Neural-network predictions for real and hypothetical materials.

Calculations on rhombohedral Sr2HfCuSe5 (space group R3m) with ML-r2SCAN+rVV10 yield a formation energy of -1.55 eV/atom.